Predictions of a model fitted to DFT for real and hypothetical materials (not simulated directly):

SrC6N6P4O2 bilayer by ML-r2SCAN+rVV10 (remark: this method failed a lab check) → work of separation W_sep 0.288 J/m²